Estimated by a model fitted to DFT

| formula | theory | work per unit area to separate the interface into two free surfaces [J m-2] |
|---|---|---|
| NaRhO2 (10-14) (R-3m) with a Sr3GeO (010) (Pnma) overlayer | surrogate r2SCAN+rVV10 | 1.11 |
| CuI (110) (F-43m) with a CuPN2 (101) (I-42d) overlayer | surrogate r2SCAN+rVV10 | 0.87 |